Output of a DFT surrogate for materials that may not exist (not first-principles results)

ML-r2SCAN with HSE06 band edges run on Y5Ge3 deposited on ZnO(10-10) (remark: this method failed a lab check) finished: ΦBn = -0.25 eV
ML-r2SCAN+rVV10 on a learned potential's paths run on SrNiAs in P63/mmc, Sr diffusion via vacancies, path: the easiest finished: activation barrier for hopping = 1.25 eV
ML-r2SCAN run on VZn3Ni8B2Rh5(10-14) surface in R3m finished: surface formation energy = 2.26 J/m2
ML-DD-RSH-CAM run on CaZn2(PO4)2 in P-1, P vacancy (remark: further charges may be stable) finished: acceptor ionization energy (0/-1) = 4.60 eV